Estimates for ideal, clean interfaces

We ran ML-estimated r2SCAN+rVV10 on cubic NiAl(110) deposited on tetragonal WB(001) and found that its work of separation is 3.89 J/m². When P63/mmc Zr(0001) on P63/mmc AuSn(10-10) is calculated with ML-estimated r2SCAN+rVV10, the work of separation is 2.87 J/m².